Neither calculated nor measured, every value below is a machine-learned model's estimate of what the named method would find. Some random noise has been added.

For the Ta<sub>Ge</sub>–Al<sub>i</sub> pair in zinc-blende Si<sub>0.5</sub>Ge<sub>0.5</sub> (modeled as an ordered alloy), the complex binding energy (neutral defects, isolated defects minus complex) expected from surrogate HSE06 is 1.7 eV.
Checked the surrogate r2SCAN relaxed work of separation for an overlayer of indium (101) on magnesium fluoride (110) with 6.1e14 Mg atoms per square centimetre at the buried interface (remark: not checked against measurements) and got 0.6 J m⁻².
For a system consisting of CuAu (101) on sodium fluoride (001) with C at a dose of 7.2e14 cm^-2 between them (remark: not checked against measurements), the surrogate r2SCAN impurity-modified work of separation is about 0.1 J m⁻².
Estimated binding energy (positive if bound) for neutral defects for N in an interstitial position adjacent to Hf in an interstitial position in zinc-blende Si0.5Ge0.5 (F-43m, alloy in an ordered configuration) (surrogate HSE06): 2.57 eV.
